# Surrogate-model predictions

When a-Si0.57Ta0.33Al0.1O1.058N0.705 is calculated with an ML model of a learned potential, the mass per unit volume is 4.64 g/cm^3.